Approximate values from a learned model for possibly hypothetical materials (not simulated directly):

CuZn2PS (P42/nmc); ML-hybrid DFT (HSE06); estimated band gap: 1.24 eV
francium cesium rhodium selenide (FrCsRh₁₀Se₁₆) (P1̄); ML-hybrid DFT (HSE06); estimated band gap: 0.84 eV
ordered AlSb₀.₅P₀.₅ (Cmmm); ML-hybrid DFT (HSE06); estimated band gap: 1.30 eV
PrIBr₂ (P3₁12); ML-hybrid DFT (HSE06) (remark: 4f levels left out); estimated band gap: 3.97 eV
iron indium selenide (FeInSe₃) (R3̄); ML-DD-RSH-CAM with spin-orbit coupling; estimated band gap: 0.93 eV
TlAl7Cr8Sb8O48 (Cmm2); ML-hybrid DFT (HSE06); estimated band gap: 1.82 eV
O₂Pd₃Si (R3̄m); ML-hybrid DFT (HSE06); estimated band gap: 0.00 eV
Sr₂Ba₂Sb₂O (I4/mmm); ML-GW (G0W0@r²SCAN); estimated band gap: 1.58 eV
P₃Mn₂O₆ (I4/mmm); ML-hybrid DFT (HSE06); estimated band gap: 2.14 eV
Na₄Hg₃PSe₃S₇ (C2); ML-hybrid DFT (HSE06); estimated band gap: 2.45 eV
Bi4In2S9 (P-3c1); ML-HSE06+D3; estimated band gap: 1.29 eV
magnesium titanium oxide (MgTi₈O₆) (P2/m); ML-hybrid DFT (HSE06); estimated band gap: 0.00 eV
Se18H20N2MgO4 (P-1); ML-hybrid DFT (HSE06); estimated band gap: 2.24 eV
Zn2VO(AsO4)2 (I4cm); ML-hybrid DFT (HSE06); estimated band gap: 4.31 eV
Nd2Tb4O9 (C2/m); ML-hybrid DFT (HSE06) (remark: 4f levels left out); estimated band gap: 5.21 eV
K2AlCu3Te2S2 (P-1); ML-hybrid DFT (HSE06); estimated band gap: 2.19 eV